Surrogate-model predictions for real and hypothetical materials:

| Formula | Space group | Method | R(450 nm) [%] |
|---|---|---|---|
| ScV₂ intermetallic | I4/mmm, #139 | ML-r²SCAN | 51.6 |
| NdPt2Si2 | P4/nmm | ML-r²SCAN | 38.1 |
| lanthanum zirconium selenide (LaZr₄Se₈) | R3̄m, #166 | ML-r²SCAN+rVV10 | 32.1 |
| Ca₆PdZn₅ intermetallic | Cmmm, #65 | ML-r²SCAN | 49.3 |
| strontium titanium tin silicide (Sr₂Ti₃SnSi₄) | P4̄m2, #115 | ML-r²SCAN | 44.7 |
| magnesium hafnium zirconium nitride (MgHf₂ZrN₄) | Imma, #74 | ML-r²SCAN | 12.0 |
| Ti₃Cr₂Ga₇ intermetallic | Immm, #71 | ML-r²SCAN | 50.0 |
| ScZr₂Ti₂ intermetallic | P4/mbm, #127 | ML-r²SCAN | 56.1 |
| Sc₇YSe₄S₃ | C2/m, #12 | ML-r²SCAN | 23.4 |
| Yb3Zn11 | C2/c | ML-r²SCAN | 62.9 |
| Ba2AgCd | Amm2 | ML-r²SCAN | 45.6 |
| Ca₂Al₁₀IrPd₃ intermetallic | Pmm2, #25 | ML-r²SCAN | 53.3 |
| BaMgAl₃ intermetallic | P4₂/mmc, #131 | ML-r²SCAN | 60.2 |
| MoIr3Zn2 | P4/mmm | ML-r²SCAN | 57.6 |
| hafnium niobium phosphide (HfNb₂P) | Cmcm, #63 | ML-r²SCAN | 50.2 |
| strontium yttrium sulfide (SrY₄S₅) | C2/m, #12 | ML-r²SCAN | 22.7 |
| VCo₅Zn₄ intermetallic | P4/mmm, #123 | ML-r²SCAN | 53.8 |
| scandium aluminum germanide (ScAl₁₂Ge₁₀) | P2₁2₁2₁, #19 | ML-r²SCAN | 57.8 |
| Ag₂GaAl₂ intermetallic | P3̄m1, #164 | ML-r²SCAN | 81.0 |
| Ta₂MoFe₆ intermetallic | P6₃mc, #186 | ML-r²SCAN | 56.9 |
| Mn2AuTe6 | R-3m | ML-r²SCAN | 49.7 |
| yttrium iridium germanide (Y₂Ir₃Ge) | R3̄m, #166 | ML-r²SCAN | 54.2 |
| LaCu₁₂ intermetallic | I4/mmm, #139 | ML-r²SCAN | 54.8 |
| VIr₄Ga₃ intermetallic | I4/mmm, #139 | ML-r²SCAN | 54.9 |